Please note that all values here are machine-learned estimates of the indicated method's results, not actual calculations or measurements. Some random noise has been added.

Surrogate DFT-r2SCAN separation energy per unit area (after relaxation, impurity kept on the side that minimizes the energy) for the Cu(111)-on-ZnTiO3(0001) interface carrying 0.69 ML of sulfur (remark: not checked against measurements): about 0.30 J m-2.
For Ir(111)/Al-terminated Ti3AlC2(0001) with 3/4 ML of aluminum between film and substrate (remark: not checked against measurements), the relaxed work of separation (impurity left on the energetically preferred surface) at the surrogate DFT-r2SCAN level of theory is about 2.3 J m-2.
Surrogate DFT-r2SCAN work of adhesion (energy per area to part the interface into relaxed surfaces, leaving the impurity where the energy is lower) for the Ba(110)/Sc2O3(110) stack with 9.5e14 boron atoms per square centimetre between the layers (remark: not checked against measurements): 0.8 J m-2.
According to surrogate DFT-r2SCAN, the relaxed separation energy per unit area for an interface holding carbon impurities at 1.3e15 cm⁻² between AgMg(110) and W2B(101) (remark: not checked against measurements) equals 1.3 J m-2.
This section concerns Pd(001) on bixbyite-structured In2O3(110) with a sheet density of 2.8e14 fluorine atoms per cm² where the two meet (remark: not checked against measurements), whose work of adhesion (energy per area to part the interface into relaxed surfaces, leaving the impurity where the energy is lower) in surrogate DFT-r2SCAN is about 1.1 J m-2.
